These calculated values have been blurred a little, so none is exact

Within approximate HSE, the $\mathrm{Ge_{Al}}$–$\mathrm{C_{O}}$ pair in sapphire (Al$_2$O$_3$) (remark: C_O–Ge_Al(+4) may not be converged; C_O–Ge_Al(+3) has rearranged away from the named sites; the host may rearrange around C_O–Ge_Al(+4)) is found to have a (4+/3+) thermodynamic transition level above the valence band edge of 0.91 eV.
Within approximate HSE, Si on Hf's site next to Zr on Hf's site in monoclinic HfO2 (space group P21/c) (remark: some electrons of Si_Hf–Zr_Hf(-2) may be the host's own) is found to have a (−/2−) thermodynamic transition level above the valence band edge of 4.75 eV.
Zn on Si's site next to interstitial Na in diamond cubic Si (space group Fd-3m) was studied in approximate HSE (remark: at or just beyond a band edge in HSE06), where its (+/0) thermodynamic transition level above the valence band edge equals -0.18 eV.
Within approximate HSE, the $\mathrm{H_{i}}$–$\mathrm{C_{B}}$ pair in BN (space group F$\bar{4}$3m) is found to have a (0/2−) thermodynamic transition level above the valence band edge of 5.51 eV.
The $\mathrm{Si_{Hf}}$–$\mathrm{Ga_{Hf}}$ pair in HfO$_4$Zr (space group Pc) (an ordered alloy) was studied in approximate HSE, where its acceptor ionization energy (0/−) equals 0.99 eV.
The $\mathrm{Zn_{Al}}$–$\mathrm{Mg_{Al}}$ pair in 2H-AlN was studied in approximate HSE, where its (−/2−) thermodynamic transition level above the valence band edge equals 1.15 eV.